Rough figures, taken from calculations and perturbed at random

cubic BN, Be_B-C_B pair
functional: approximate HSE06
pair binding energy (Be_B(-1) + C_B(+1) → Be_B–C_B(0)): 0.46 eV

m-HfO2, Nb on Hf's site next to Si on Hf's site
functional: approximate HSE06
-1/-2 level relative to the VBM: 5.17 eV

wurtzite AlN, complex of Sc at an Al site and the Al vacancy
functional: approximate HSE06
remark: Sc_Al–v_Al can rearrange into a lower defect; v_Al can rearrange into a lower defect
reaction energy gain for Sc_Al(0) + v_Al(0) → Sc_Al–v_Al(0): 0.26 eV

monoclinic ZrO2, Mg at a site normally held by Zr paired with the Nb-on-Zr substitution at nearest-neighbour distance
functional: approximate HSE06
remark: the host may rearrange around Mg_Zr–Nb_Zr(+1)
+1/-1 level relative to the VBM: 0.99 eV